Output of a DFT surrogate for possibly hypothetical materials

At the ML-r2SCAN+rVV10 level, amorphous Co57La43 oxide (remark: a learned potential made the glass) shows a Young's modulus of 82 GPa.
According to ML-r2SCAN+rVV10, amorphous Au87Zr13 oxynitride with 5% N (remark: a learned potential made the glass) has a Young's modulus of 58 GPa.
According to ML-r2SCAN+rVV10, amorphous Bi45Ti35Ge20 oxide (remark: a learned potential made the glass) has a Young's modulus of 69 GPa.
At the ML-r2SCAN+rVV10 level, amorphous Ag45In42Ge13 oxide (remark: a learned potential made the glass) shows a Young's modulus of 79 GPa.
According to ML-r2SCAN+rVV10, a-Al₀.₄₂Mg₀.₃₂Hf₀.₂₆O₁.₄₇ (remark: a learned potential made the glass) has a Young's modulus of 142 GPa.
At the ML-r2SCAN+rVV10 level, amorphous Hf86Zr8Si6 oxide (remark: a learned potential made the glass) shows a Young's modulus of 146 GPa.
At the ML-r2SCAN+rVV10 level, amorphous Si54Y28Zr18 oxide (remark: a learned potential made the glass) shows a Young's modulus of 90 GPa.
According to ML-r2SCAN+rVV10, amorphous Si41Zn24P19Zr16 oxide (remark: a learned potential made the glass) has a Young's modulus of 69 GPa.
At the ML-r2SCAN+rVV10 level, a-Ga₀.₄₃In₀.₂₃Zn₀.₁₈Sn₀.₁₆O₁.₄₉ (remark: a learned potential made the glass) shows a Young's modulus of 113 GPa.
According to ML-r2SCAN+rVV10, amorphous Si11Ge15Se74 (remark: a learned potential made the glass) has a Young's modulus of 12.3 GPa.
At the ML-r2SCAN+rVV10 level, Ga₀.₄₈La₀.₄₂Sr₀.₁ metallic glass (remark: a learned potential made the glass) shows a Young's modulus of 43.1 GPa.
According to ML-r2SCAN+rVV10, amorphous B65N29Si6 at 2.432 g/cm³ (remark: a learned potential made the glass) has a Young's modulus of 267 GPa.
According to ML-r2SCAN+rVV10, a-Ti₀.₅₇Ta₀.₄₃O₂.₂₁ (remark: a learned potential made the glass) has a Young's modulus of 104 GPa.
According to ML-r2SCAN+rVV10, a-S₀.₆₂Te₀.₃₁Ge₀.₀₇ (remark: a learned potential made the glass) has a Young's modulus of 14.6 GPa.
At the ML-r2SCAN+rVV10 level, amorphous Si44B35Al21 oxynitride with 47% N (remark: a learned potential made the glass) shows a Young's modulus of 130 GPa.
At the ML-r2SCAN+rVV10 level, a-Te₀.₇₂Sn₀.₂₁Se₀.₀₇ (remark: a learned potential made the glass) shows a Young's modulus of 22.1 GPa.
At the ML-r2SCAN+rVV10 level, a-Zn₀.₅₂Te₀.₄₈O₁.₄₈ (remark: a learned potential made the glass) shows a Young's modulus of 54 GPa.
According to ML-r2SCAN+rVV10, amorphous Ta63Al29Zr8 oxide (remark: a learned potential made the glass) has a Young's modulus of 101 GPa.
According to ML-r2SCAN+rVV10, amorphous Nb84O10N6 at 2.171 g/cm³ (remark: a learned potential made the glass) has a Young's modulus of 140 GPa.
At the ML-r2SCAN+rVV10 level, a-Se₀.₇₅Ge₀.₂As₀.₀₅ (remark: a learned potential made the glass) shows a Young's modulus of 13.0 GPa.
At the ML-r2SCAN+rVV10 level, amorphous Al59Ba41 oxide (remark: a learned potential made the glass) shows a Young's modulus of 66 GPa.
At the ML-r2SCAN+rVV10 level, a-B₀.₇₃Ta₀.₁₄Ge₀.₁₃O₁.₇₁ (remark: a learned potential made the glass) shows a Young's modulus of 39.7 GPa.
At the ML-r2SCAN+rVV10 level, amorphous Si48Ti33Zr19 oxide (remark: a learned potential made the glass) shows a Young's modulus of 80 GPa.
At the ML-r2SCAN+rVV10 level, a-Ta₀.₅₆Mg₀.₃₇Zr₀.₀₇O₁.₉₁ (remark: a learned potential made the glass) shows a Young's modulus of 108 GPa.
According to ML-r2SCAN+rVV10, amorphous Ti49B40Sb11 oxide (remark: a learned potential made the glass) has a Young's modulus of 78 GPa.
According to ML-r2SCAN+rVV10, amorphous Al60Si32Ni8 oxide (remark: a learned potential made the glass) has a Young's modulus of 115 GPa.
According to ML-r2SCAN+rVV10, amorphous Ta62Bi31La7 oxide (remark: a learned potential made the glass) has a Young's modulus of 74 GPa.
At the ML-r2SCAN+rVV10 level, amorphous Y66Lu23Hf11 oxide (remark: a learned potential made the glass) shows a Young's modulus of 116 GPa.
At the ML-DFT-r2SCAN level, Ni₀.₇₈Hf₀.₁₃Si₀.₀₉ metallic glass (remark: a learned potential made the glass; the modulus is about 15% above a fully relaxed glass's) shows a Young's modulus of 126 GPa.
According to ML-r2SCAN+rVV10, a-Sc₀.₅₃Hf₀.₄₇O₁.₇₃ (remark: a learned potential made the glass) has a Young's modulus of 144 GPa.
According to ML-r2SCAN+rVV10, a-S₀.₅₁Ta₀.₄₉ (remark: a learned potential made the glass) has a Young's modulus of 104 GPa.
According to ML-r2SCAN+rVV10, amorphous Mo54Ge46 oxide (remark: a learned potential made the glass) has a Young's modulus of 40.2 GPa.